# Values estimated by a neural network for real and hypothetical materials (not first-principles results)

ML-r2SCAN+rVV10 run on hafnium scandium silicon oxide glass (Sc/(Hf+Sc+Si) = 0.09, Si/(Hf+Sc+Si) = 0.05) (remark: a learned potential made the glass) finished: modulus of elasticity in tension = 146 GPa
ML-r2SCAN+rVV10 run on amorphous Ta40As30Hf30 oxide (remark: a learned potential made the glass) finished: modulus of elasticity in tension = 85 GPa
ML-r2SCAN+rVV10 run on indium tin gallium tungsten oxide glass (Sn/(In+Sn+Ga+W) = 0.2, Ga/(In+Sn+Ga+W) = 0.12, W/(In+Sn+Ga+W) = 0.11) (remark: a learned potential made the glass) finished: modulus of elasticity in tension = 104 GPa
ML-r2SCAN+rVV10 run on amorphous Y42Lu30Ga28 oxide (remark: a learned potential made the glass) finished: modulus of elasticity in tension = 111 GPa
ML-r2SCAN+rVV10 run on amorphous Al72Zr20Ti8 oxide (remark: a learned potential made the glass) finished: modulus of elasticity in tension = 151 GPa
ML-r2SCAN+rVV10 run on Y–As–Se glass (22 at.% Y, 40 at.% As and 38 at.% Se) (remark: a learned potential made the glass) finished: modulus of elasticity in tension = 36 GPa
ML-r2SCAN+rVV10 run on amorphous Ag11Sb6S83 (remark: a learned potential made the glass) finished: modulus of elasticity in tension = 18 GPa
ML-r2SCAN+rVV10 run on Si₀.₉₅₅N₀.₀₄₅:H glass (12 at.% H, mass density 2.344 g cm⁻³) (remark: a learned potential made the glass) finished: modulus of elasticity in tension = 110 GPa
ML-r2SCAN+rVV10 run on amorphous Si73Zr27 oxide (remark: a learned potential made the glass) finished: modulus of elasticity in tension = 69 GPa
ML-r2SCAN+rVV10 run on SiCN glass (atomic ratio Si:C:N = 33:29:38, mass density 2.666 g cm⁻³) (remark: a learned potential made the glass) finished: modulus of elasticity in tension = 223 GPa
ML-r2SCAN+rVV10 run on amorphous Hf55Si26Ti15Ga4 oxide (remark: a learned potential made the glass) finished: modulus of elasticity in tension = 115 GPa
ML-r2SCAN+rVV10 run on Ge–Te–Se–S glass (30 at.% Ge, 39 at.% Te, 7 at.% Se and 24 at.% S) (remark: a learned potential made the glass) finished: modulus of elasticity in tension = 20 GPa
ML-r2SCAN+rVV10 run on amorphous Ag9Si91 (remark: a learned potential made the glass) finished: modulus of elasticity in tension = 98 GPa
ML-r2SCAN+rVV10 run on amorphous Al39N25H36 at 2.355 g/cm³ (remark: a learned potential made the glass) finished: modulus of elasticity in tension = 195 GPa
ML-r2SCAN+rVV10 run on amorphous Ca71Si29 oxynitride with 28% N (remark: a learned potential made the glass) finished: modulus of elasticity in tension = 86 GPa
ML-r2SCAN+rVV10 run on Sb–Te–Se glass (31 at.% Sb, 27 at.% Te and 42 at.% Se) (remark: a learned potential made the glass) finished: modulus of elasticity in tension = 20 GPa
ML-r2SCAN+rVV10 run on aluminum germanium strontium oxide glass (Ge/(Al+Ge+Sr) = 0.25, Sr/(Al+Ge+Sr) = 0.12) (remark: a learned potential made the glass) finished: modulus of elasticity in tension = 108 GPa
ML-r2SCAN+rVV10 run on indium zinc tin aluminum oxide glass (Zn/(In+Zn+Sn+Al) = 0.25, Sn/(In+Zn+Sn+Al) = 0.17, Al/(In+Zn+Sn+Al) = 0.13) (remark: a learned potential made the glass) finished: modulus of elasticity in tension = 112 GPa
ML-r2SCAN+rVV10 run on hafnium silicon zirconium calcium oxide glass (Si/(Hf+Si+Zr+Ca) = 0.25, Zr/(Hf+Si+Zr+Ca) = 0.21, Ca/(Hf+Si+Zr+Ca) = 0.15) (remark: a learned potential made the glass) finished: modulus of elasticity in tension = 108 GPa
ML-r2SCAN+rVV10 run on Ir–Ni–N–O glass (65 at.% Ir, 11 at.% Ni, 18 at.% N and 6 at.% O, mass density 2.610 g cm⁻³) (remark: a learned potential made the glass) finished: modulus of elasticity in tension = 198 GPa
ML-r2SCAN+rVV10 run on niobium aluminum oxide glass (Al/(Nb+Al) = 0.21) (remark: a learned potential made the glass) finished: modulus of elasticity in tension = 72 GPa
ML-r2SCAN run on amorphous W51Hf41Ni8 (remark: a learned potential made the glass; the modulus is about 15% above a fully relaxed glass's) finished: modulus of elasticity in tension = 135 GPa
ML-r2SCAN+rVV10 run on phosphorus germanium silicon oxide glass (Ge/(P+Ge+Si) = 0.27, Si/(P+Ge+Si) = 0.21) (remark: a learned potential made the glass) finished: modulus of elasticity in tension = 56 GPa
ML-r2SCAN+rVV10 run on silicon zirconium yttrium oxide glass (Zr/(Si+Zr+Y) = 0.4, Y/(Si+Zr+Y) = 0.1) (remark: a learned potential made the glass) finished: modulus of elasticity in tension = 90 GPa
ML-r2SCAN+rVV10 run on Ta–N glass (54 at.% Ta and 46 at.% N, mass density 2.385 g cm⁻³) (remark: a learned potential made the glass) finished: modulus of elasticity in tension = 256 GPa
ML-r2SCAN+rVV10 run on boron silicon oxide glass (Si/(B+Si) = 0.23) (remark: a learned potential made the glass) finished: modulus of elasticity in tension = 32 GPa
ML-r2SCAN+rVV10 run on AlZrBaON glass (19 at.% Al, 13.7 at.% Zr, 7.7 at.% Ba, 51.9 at.% O and 7.8 at.% N) (remark: a learned potential made the glass) finished: modulus of elasticity in tension = 101 GPa
ML-r2SCAN+rVV10 run on As–Te–Se glass (16 at.% As, 25 at.% Te and 59 at.% Se) (remark: a learned potential made the glass) finished: modulus of elasticity in tension = 15 GPa
ML-r2SCAN+rVV10 run on amorphous Si47B47Zr6 oxide (remark: a learned potential made the glass) finished: modulus of elasticity in tension = 43 GPa
ML-r2SCAN+rVV10 run on titanium phosphorus oxide glass (P/(Ti+P) = 0.25) (remark: a learned potential made the glass) finished: modulus of elasticity in tension = 90 GPa
ML-r2SCAN+rVV10 run on Sn-Ga-In-O glass (cation ratio Sn:Ga:In = 42:32:26) (remark: a learned potential made the glass) finished: modulus of elasticity in tension = 122 GPa
ML-r2SCAN+rVV10 run on Sn-Si-O glass (cation ratio Sn:Si = 88:12) (remark: a learned potential made the glass) finished: modulus of elasticity in tension = 116 GPa